Neural-network predictions for materials that may not exist (not first-principles results).

Cs₃KZn₂Sn₂ (Cm)
functional: ML-r2SCAN meta-GGA
CBM effective mass: 0.85 m_0

Fe₂Ge₂MoWO₈ (P4̄2₁m)
functional: ML-r2SCAN+U
CBM effective mass: 1.27 m_0